ML-r²SCAN gives ZrBeP2 in No. 122 a static dielectric constant of 16.